Approximate values: calculated results with some random noise added.

Using approximate DFT-r2SCAN, we find that the Q_d for Zn migration by the vacancy mechanism in Mo (Im-3m, bcc, on Mo's site, paired with a vacancy of Mo) is about 4.47 eV.
For the interface of BaTiO₃ with K₀.₅Na₀.₅SbO₃ on SrTiO₃(001), the E_v(BaTiO₃) - E_v(K₀.₅Na₀.₅SbO₃) expected from approximate dielectric-dependent hybrid + spin-orbit coupling is about 0.86 eV.
The E_v(Al₀.₃₇₅Ga₀.₆₂₅P) - E_v(Al₀.₁₂₅Ga₀.₈₇₅P) obtained with approximate HSE06 + spin-orbit coupling for the interface of Al₀.₃₇₅Ga₀.₆₂₅P with Al₀.₁₂₅Ga₀.₈₇₅P on In₀.₀₆₂₅Al₀.₉₃₇₅P(001) is -0.10 eV.
Checked the approximate DFT-HSE06 E(interstitial in GaN bulk) − E(main interface site) for the In₀.₂₅Ga₀.₇₅N/GaN(0001) heterojunction with an interfacial H interstitial (2.85×10¹⁴ per cm²) and got about 0.5 eV.
Approximate PBE0 binding energy of the complex for Mg_Zr⁰ + N_O⁺³ -> (Mg_Zr-N_O)⁺³ (energy released on pairing) for the Mg_Zr-N_O complex in monoclinic ZrO₂ (remark: the host may rearrange around N_O(+3)): 3.77 eV.
Within the approximate DFT-HSE06 approximation, the binding energy of the complex for neutral defects (energy released on pairing) for the Hf_Zr-Ti_Zr complex in monoclinic ZrO₂ (P2₁/c, #14) takes the value about 0.1 eV.
For the three-dimensional migration energy of Vac_Ga-mediated Hf_Ga diffusion in GaP (q=-2), approximate DFT-r2SCAN yields 2.46 eV.
Applied to the La₀.₇Be₀.₃O₀.₈₂N₀.₃₅/GaSb heterojunction (remark: a learned potential made the glass; this method failed its lab check), approximate r2SCAN with hybrid band edges gives the ΔE_v (barrier for holes) as 1.13 eV.
Next is the O_N-Si_Al complex in AlN, where approximate DFT-HSE06 puts the (+2/0) charge transition level below the CBM at 1.81 eV.
For reference, the approximate DFT-r2SCAN three-dimensional migration energy for Al migration by the vacancy mechanism in GaSb (F-43m, zinc-blende, on Ga's site, paired with a vacancy of Ga, charge -3) is 1.68 eV.
Approximate DFT-HSE06 | Cuᵢ migration in zircon-type ZrSiO₄ (I4₁/amd, #141, q=+1) | E_mig along [0 0 1] | 0.60 eV
Q: What is the approximate r2SCAN (VASP, relaxed, force limit: 0.01) segregation energy E_seg from the bulk for sample 3 of germanium contacted by amorphous Ti₀.₅₀Ge₀.₅₀ with the Ge atom at site 4 of plane 1 (adjacent to 2 Ti and 3 Ge) replaced by S? A: about -1.96 eV.
For Ti migration by the vacancy mechanism in Cu (Fm-3m, fcc, on Cu's site, paired with a vacancy of Cu), the E_bind of the vacancy-impurity complex (attractive if > 0) at the approximate DFT-r2SCAN level of theory is about -0.04 eV.
For Be in place of Ge or Si at the interface of Si0.5Ge0.5 on Si(110) (1.19×10¹⁴ per cm²) (remark: the alloy is an ordered stand-in), the segregation energy from bulk Si expected from approximate DFT-r2SCAN is -0.6 eV.
The approximate DFT-r2SCAN result for the three-dimensional migration energy of Zr migration by the vacancy mechanism in GaN (P63mc, wurtzite, on Ga's site, paired with a vacancy of Ga, charge -2) is 2.7 eV.
Q: What is the approximate r2SCAN+rVV10 with HSE06 band edges Φ_Bn for Au(001) bonded to Y₂O₃(110) (bixbyite type)? A: about 3.2 eV.
Approximate HSE06 (VASP, unrelaxed) electron barrier height shift for sample 26 of silicon contacted by amorphous Ti₀.₅₀Si₀.₅₀ with the Si atom at site 2 of plane 2 (adjacent to 1 Ti and 4 Si) replaced by P: about -0.25 eV.
The value we adopt for the approximate r2SCAN+rVV10 interfacial work of separation of Ni(111) on TiSi2(001) (C49 structure) (remark: this method failed its lab check) is 4.04 J/m2.
